# Neural-network predictions for possibly hypothetical materials (not simulated directly)

1. CaZnGeSe$_{4}$ (space group Ama2): ML-HSE06 electronic contribution to the dielectric constant 6.08